Machine-learning estimates, not calculations

Within ML-r2SCAN+rVV10, tetragonal Sr4As2O(101) with a face-centered cubic Ni(100) overlayer (remark: this method failed a lab check: work of separation) is found to have a work of separation of 1.8 J/m^2.

orthorhombic KAuO2(001) with a β-W(111) overlayer was studied in ML-r2SCAN+rVV10 (remark: this method failed a lab check: work of separation), where its work of separation equals 0.4 J/m^2.

Within ML-r2SCAN+rVV10, antifluorite Be2C(111) with a cubic AlAs(111)A overlayer is found to have a work of separation of 0.7 J/m^2.

C2/c Pd5B2(100) on P2/c Lu2WO6(101) was studied in ML-r2SCAN+rVV10 (remark: this method failed a lab check: work of separation), where its work of separation equals 1.4 J/m^2.

Within ML-r2SCAN+rVV10, rhombohedral LaAlO3(11-20) with a cubic ScNiBi(110) overlayer is found to have a work of separation of 1.1 J/m^2.

P42/mnm Ti2N(110) on P63mc CdSe(11-20) was studied in ML-r2SCAN+rVV10 (remark: this method failed a lab check: work of separation), where its work of separation equals 2.5 J/m^2.

Fm-3m Cu(100) on P6/mmm TiB2(10-11) was studied in ML-r2SCAN+rVV10, where its work of separation equals 3.3 J/m^2.

trigonal Co2AlSi2(01-11) with a L12 HfIr3(100) overlayer was studied in ML-r2SCAN+rVV10, where its work of separation equals 5.5 J/m^2.

SiO2(100) [I-42d] with an antiperovskite Na3OCl(110) overlayer was studied in ML-r2SCAN+rVV10, where its work of separation equals 1 J/m^2.

YAlO3(010) (orthorhombic perovskite type) covered by Hf(0001) was studied in ML-r2SCAN+rVV10 (remark: this method failed a lab check: a work of adhesion's change between two substrates), where its work of separation equals 3.2 J/m^2.

Within ML-r2SCAN+rVV10, P21/m Nb2Se3(10-1) on R-3 Mo3Te4(10-11) is found to have a work of separation of 0.4 J/m^2.

Within ML-r2SCAN+rVV10, tetragonal Hf3Te2(001) with a cubic LaCd(100) overlayer is found to have a work of separation of 1.3 J/m^2.

monoclinic Nb2O5(111) with a cubic YZn(100) overlayer was studied in ML-r2SCAN+rVV10 (remark: this method failed a lab check: work of separation), where its work of separation equals 3.4 J/m^2.

Within ML-r2SCAN+rVV10, face-centered cubic Ag(111) with a cubic LaPd3(110) overlayer is found to have a work of separation of 2.5 J/m^2.

Within ML-r2SCAN+rVV10, Pm-3m MgAg(110) on Pnma TiSi(001) is found to have a work of separation of 1.9 J/m^2.

Within ML-r2SCAN+rVV10, Bi(0001) on NaCl(110) (rock salt structure) (remark: this method failed a lab check: a work of adhesion's change between two substrates) is found to have a work of separation of 0.2 J/m^2.

Within ML-r2SCAN+rVV10, hexagonal TiB2(10-12) with a bcc Li(110) overlayer is found to have a work of separation of 2.8 J/m^2.

Within ML-r2SCAN+rVV10, orthorhombic YGe(111) with a fcc Pt(100) overlayer is found to have a work of separation of 4.1 J/m^2.

tetragonal Sr3Ti2O7(001) with an orthorhombic VB(001) overlayer was studied in ML-r2SCAN+rVV10 (remark: this method failed a lab check: work of separation), where its work of separation equals 1.9 J/m^2.

Fm-3m CaO(100) on R-3m RbHoSe2(11-20) was studied in ML-r2SCAN+rVV10, where its work of separation equals 0.6 J/m^2.

rock-salt LiF(100) with a cubic SrPd2(100) overlayer was studied in ML-r2SCAN+rVV10 (remark: this method failed a lab check: work of separation), where its work of separation equals 0.5 J/m^2.

Within ML-r2SCAN+rVV10, fcc Pd(110) with a δ-Ni2Si(100) overlayer is found to have a work of separation of 4.2 J/m^2.

P21/c La2Si2O7(011) on P63mc GaN(11-20) was studied in ML-r2SCAN+rVV10, where its work of separation equals 1.2 J/m^2.

Within ML-r2SCAN+rVV10, cubic PbS(100) with a cubic ZnFe2O4(100) overlayer is found to have a work of separation of 1.3 J/m^2.